compound & symmetry & method & remark & result \\
\hline
trigonal W5Nb3O12 & P321, no. 150 & ML-HSE06 & - & estimated VBM–CBM gap 0.80 eV \\
I4/mmm Y2BiO2(101) on I-4 ZnIn2Te4(100) & - & ML-r²SCAN+rVV10 with HSE06 band edges & this method failed a lab check & barrier height ΦBn 0.79 eV \\